Calculated results with some random noise added

Task: estimate the approximate HSE06 result for the vacancy–B complex (V_O–B_Si) in sinoite (Si2N2O) (remark: the host may rearrange around B_Si–v_O(-3); B_Si–v_O(-3) may not be converged; at or just beyond a band edge in HSE06).
Answer: (-/3-) CTL above the VBM 7.07 eV

Task: estimate the approximate HSE06 result for Ti on Si's site next to a vacancy of Si in 4H-SiC [P63mc] (remark: Ti_Si–v_Si(0) can rearrange into a lower defect; Ti_Si–v_Si(-1) can rearrange into a lower defect; Ti_Si–v_Si can rearrange into a lower defect).
Answer: (0/-) CTL above the VBM 1.23 eV

Q: What does approximate HSE06 give for the vacancy–P complex (V_Si–P_Si) in zincblende Si0.5Ge0.5 (ordered arrangement of the alloy atoms) (remark: P_Si–v_Si(-1) can rearrange into a lower defect; P_Si–v_Si(-2) can rearrange into a lower defect; P_Si–v_Si can rearrange into a lower defect)?
A: The (-/2-) CTL above the VBM is 1.03 eV.

Task: estimate the approximate HSE06 result for the Ti–N complex (Ti_In–N_O) in bixbyite In2O3 [Ia-3, no. 206] (remark: N_O–Ti_In(+5) may not be converged).
Answer: (5+/3+) CTL above the VBM 0.47 eV

Task: estimate the approximate HSE06 result for Cl on O's site next to Ta on Zr's site in monoclinic ZrO2 [P21/c].
Answer: (+/0) CTL above the VBM 4.45 eV

Q: What does approximate HSE06 give for In on Ga's site next to a vacancy of N in wurtzite GaN [P63mc] (remark: at or just beyond a band edge in HSE06)?
A: The (0/-) CTL above the VBM is 2.91 eV.

Q: What does approximate HSE06 give for the vacancy–O complex (V_As–O_As) in AlAs (remark: the host may rearrange around O_As–v_As(+2); the host may rearrange around O_As–v_As(+1); O_As–v_As can rearrange into a lower defect)?
A: The (2+/+) CTL above the VBM is 1.31 eV.

Q: What does approximate HSE06 give for Al on Zn's site next to a vacancy of Se in zinc-blende ZnSe [F-43m] (remark: the host may rearrange around Al_Zn–v_Se(-1))?
A: The (+/-) CTL above the VBM is 1.6 eV.

Q: What does approximate HSE06 give for the vacancy–N complex (V_Se–N_Se) in 2H-WSe2 [P63/mmc, no. 194] (remark: N_Se–v_Se(-2) has its parts in two layers)?
A: The (-/2-) CTL above the VBM is 1.16 eV.

Task: estimate the approximate HSE06 result for C on Si's site next to P on Si's site in alpha-quartz SiO2 [P3221] (remark: the host may rearrange around C_Si–P_Si(-1)).
Answer: (+/-) CTL above the VBM 5.3 eV

Q: What does approximate HSE06 give for the Cu–Zr complex (Cu_i–Zr_Hf) in monoclinic HfO2?
A: The (3+/2+) CTL above the VBM is 0.69 eV.

Q: What does approximate HSE06 give for a sulfur divacancy (V_S–V_S) in zincblende ZnS [F-43m, no. 216]?
A: The (4+/2+) CTL above the VBM is 0.77 eV.

Task: estimate the approximate HSE06 result for the H–B complex (H_i–B_Si) in β-Si3N4 [P63/m, no. 176].
Answer: (0/2-) CTL above the VBM 4.58 eV

Task: estimate the approximate HSE06 result for the Hf–F complex (Hf_Al–F_O) in θ-Al2O3.
Answer: (2+/0) CTL above the VBM 4.5 eV

Q: What does approximate HSE06 give for the Ge–As complex (Ge_C–As_C) in cubic diamond (C) (remark: As_C–Ge_C(-1) has rearranged away from the named sites; the host may rearrange around As_C–Ge_C(-1))?
A: The (+/-) CTL above the VBM is 4.71 eV.

Q: What does approximate HSE06 give for a boron–arsenic divacancy (V_B–V_As) in zincblende BAs (remark: v_As–v_B(-1) can rearrange into a lower defect; v_As–v_B can rearrange into a lower defect)?
A: The (0/-) CTL above the VBM is 0.27 eV.

Q: What does approximate HSE06 give for B on Si's site next to interstitial Si in diamond cubic Si [Fd-3m]?
A: The (+/-) CTL above the VBM is 1.33 eV.

Q: What does approximate HSE06 give for the Si–N complex (Si_Ge–N_O) in rutile GeO2 (remark: N_O–Si_Ge(+5) may not be converged; N_O–Si_Ge(+4) has rearranged away from the named sites)?
A: The (5+/4+) CTL above the VBM is 0.19 eV.

Q: What does approximate HSE06 give for the N–Al complex (N_O–Al_Y) in C-type Y2O3?
A: The (2+/0) CTL above the VBM is 2.15 eV.

Q: What does approximate HSE06 give for the Y–Ti complex (Y_Hf–Ti_Hf) in ordered Hf0.5Zr0.5O2 [Pc, no. 7] (ordered arrangement of the alloy atoms)?
A: The (-/2-) CTL above the VBM is 4.1 eV.

Task: estimate the approximate HSE06 result for Mg on Al's site next to Si on Al's site in wurtzite AlN [P63mc].
Answer: (+/0) CTL above the VBM -0.06 eV

Q: What does approximate HSE06 give for the Ga vacancy (V_Ga) in GaSb?
A: The (2-/3-) CTL above the VBM is 0.97 eV.